These calculated values have been blurred a little, so none is exact.

Checked the approximate PBE0 pair binding energy (positive = bound) for P_Si (q = +1) + V_O (q = +2) ⇌ (P_Si–V_O) (q = +3) for the phosphorus-vacancy pair (P_Si–V_O) in zircon-type hafnium orthosilicate and got about -0.5 eV.
Estimated pair binding energy (positive = bound) for Mg_Hf (q = -1) + N_O (q = +3) ⇌ (Mg_Hf–N_O) (q = +2) for the magnesium-nitrogen pair (Mg_Hf–N_O) in ferroelectric orthorhombic hafnia (approximate r2SCAN): about 3.10 eV.
We consider the boron-oxygen pair (B_C–O_i) in 4H-silicon carbide, for which the approximate r2SCAN pair binding energy (positive = bound) for B_C (q = 0) + O_i (q = +1) ⇌ (B_C–O_i) (q = +1) is about 2.8 eV.
The approximate PBE0 value of the pair binding energy (positive = bound) for Hf_Al (q = +1) + Si_Al (q = +1) ⇌ (Hf_Al–Si_Al) (q = +2) for the hafnium-silicon pair (Hf_Al–Si_Al) in rhombohedral perovskite LAO is -0.3 eV.
Using approximate HSE06, we find that the pair binding energy (positive = bound) for E_F at the CBM for the carbon-oxygen pair (C_B–O_N) in cubic boron nitride (remark: C_B–O_N(-3) has rearranged away from the named sites; some electrons of C_B–O_N(-3) may be the host's own) is 1.9 eV.
According to approximate HSE06, the pair binding energy (positive = bound) for W_Hf (q = +2) + O_i (q = -2) ⇌ (W_Hf–O_i) (q = 0) for the tungsten-oxygen pair (W_Hf–O_i) in ordered Hf0.5Zr0.5O2 (Pc, an ordered alloy) equals 1.15 eV.
Turning to the iron-lithium pair (Fe_Ga–Li_Ga) in monoclinic gallium(III) oxide, the approximate HSE06 pair binding energy (positive = bound) for E_F at the CBM amounts to -0.61 eV.
This section concerns Cl on O's site next to Y on Al's site in alpha-Al2O3 (R-3c), whose pair binding energy (positive = bound) for Cl_O (q = +1) + Y_Al (q = +1) ⇌ (Cl_O–Y_Al) (q = +2) in approximate PBE0 is 0.5 eV.
According to approximate r2SCAN, the pair binding energy (positive = bound) for B_Mg (q = +1) + Li_Mg (q = -1) ⇌ (B_Mg–Li_Mg) (q = 0) for the boron-lithium pair (B_Mg–Li_Mg) in B1 magnesia equals 1.13 eV.
